formula	symmetry	case	functional	remark	result
CaWON2	I4mm	-	ML-r2SCAN meta-GGA	without LO-TO splitting	highest-frequency Γ mode without LO–TO splitting 1043 1/cm
amorphous Si0.75Al0.25OxNy (N/(N+O) = 0.38)	-	-	ML-HSE06 hybrid DFT	a learned potential made the glass	predicted band gap including tail states 4.64 eV
Pt(111) on V2O5(001) (shcherbinaite structure)	-	-	ML-r2SCAN+rVV10 with HSE06 band edges	-	ΦBn 0.50 eV
C11H12N2O	P2_1	-	ML-r2SCAN meta-GGA	-	static dielectric constant 3.82
Sr3Pd2Ge3	Cmcm	-	ML-r2SCAN meta-GGA	-	ΔHf -0.73 eV/atom
Y3ZnN	Cmcm	-	ML-r2SCAN meta-GGA	-	bulk resistivity at room temperature 105 μΩ-cm
CoAu2Te5	P2/m	-	ML-r2SCAN+rVV10	-	predicted bandgap 0.00 eV
PbNi2O3	Pmmn	-	ML-HSE06, on the structure from r2SCAN+U+rVV10	-	optical dielectric constant 5.87
I4/mmm Sr2TiO4(001) on P-62m Pd2Si(10-10)	-	-	ML-r2SCAN+rVV10	this method failed a lab check	work of interfacial separation 1.41 J/m²
VIr on AlN(000-1)	-	-	ML-r2SCAN meta-GGA	-	interface energy 2.27 J/m²
Cr2Ir2SnS6	Cc	-	ML-r2SCAN meta-GGA	-	static dielectric constant 25.4
calcium pyroarsenate	C2/m	-	ML-HSE06 hybrid DFT	-	ΔHf -2.16 eV/atom
Sc/β-Ga2O3(-201) stack	-	-	ML-r2SCAN with HSE06 band edges	this method failed a lab check	ΦBn -0.17 eV
LaInO3(001) (Pnma)/Si3N4(10-10) (P6_3/m) heterointerface	-	-	ML-r2SCAN+rVV10 with HSE06 band edges	-	hole barrier from LaInO3 into Si3N4 -1.51 eV
Tl3GeTe3	P-1	-	ML-r2SCAN and r2SCAN+rVV10	-	optical dielectric constant 12.3
NaMg30AsO32	P4/mmm	at 300 K	ML-r2SCAN+U	-	isotopically pure lattice thermal conductivity 22.1 W m-1 K-1